## Sc6CBi (space group #148)
ML-r2SCAN results
visible transmittance T_vis at a film thickness of 10 nm: 32.0 %

## Sr2Li3La2Y4ZnFe2 (space group #12)
ML-r2SCAN results
visible transmittance T_vis at a film thickness of 10 nm: 31.7 %

## La4AlGa3Ni8 (space group #3)
ML-r2SCAN results
visible transmittance T_vis at a film thickness of 10 nm: 25.3 %

## Y7Se8 (space group #225)
ML-r2SCAN results
visible transmittance T_vis at a film thickness of 10 nm: 88 %

## Y2Au2Al3 (space group C2/m)
ML-r2SCAN results
visible transmittance T_vis at a film thickness of 10 nm: 25.7 %

## Ho5Mn2Bi (space group #140)
ML-r2SCAN results
visible transmittance T_vis at a film thickness of 10 nm: 32.3 %

## FeV2 (space group #139)
ML-r2SCAN results
visible transmittance T_vis at a film thickness of 10 nm: 16.2 %

## FeZrRh2 (space group P4/mmm)
ML-r2SCAN results
visible transmittance T_vis at a film thickness of 10 nm: 15.3 %